Task: estimate the ML-r2SCAN+rVV10 result for SrBi (Fm-3m).
Answer: plasma frequency 4.7 eV

Q: What does ML-r²SCAN give for Co3Zn4Pt2 (C2/m)?
A: The plasma frequency is 5.0 eV.

Task: estimate the ML-r2SCAN+rVV10 result for Pt (100) (Fm-3m) deposited on GeO2 (100) (P4_2/mnm) (remark: this method failed a lab check).
Answer: ideal work of separation 0.9 J/m²

Q: What does ML-HSE give for Ca3Al3Ga2As7 (P21)?
A: The predicted bandgap is 1.6 eV.